Crystal	Functional	Remark	Valence offset (film less substrate) [eV]
CrN(100) (Fm-3m)/Al<sub>2</sub>O<sub>3</sub>(0001) (R-3c) junction	ML-r²SCAN+rVV10 with HSE06 band edges	-	2.82
LiBr(100) (Fm-3m)/BaAu<sub>2</sub>P<sub>4</sub>(111) (Fddd) junction	ML-r²SCAN+rVV10 with HSE06 band edges	-	-2.72
AgCl(110) (Fm-3m)/InAs(100) (F-43m) junction, coincidence cell 3	ML-r²SCAN+rVV10 with HSE06 band edges	-	-1.24
P4/nmm TmOI(001) on Pm-3m KTaO3(100)	ML-r²SCAN+rVV10 with HSE06 band edges	4f levels left out	-0.52
Sr<sub>4</sub>P<sub>2</sub>O(101) (I4/mmm)/GdScO<sub>3</sub>(110) (Pnma) junction, coincidence cell 2	ML-r²SCAN+rVV10 with HSE06 band edges	4f levels left out	2.81
GeAsSe(001) (Pnna)/LiAlGe(110) (F-43m) junction	ML-r²SCAN+rVV10 with HSE06 band edges	-	-1.55
SiO<sub>2</sub>(101) (P4<sub>1</sub>2<sub>1</sub>2)/SiO<sub>2</sub>(001) (P4<sub>1</sub>2<sub>1</sub>2) junction	ML-r²SCAN+rVV10 with HSE06 band edges	-	0.19
BAs(110) (F-43m)/TeO<sub>3</sub>(0001) (R-3c) junction	ML-r²SCAN+rVV10 with HSE06 band edges	-	2.67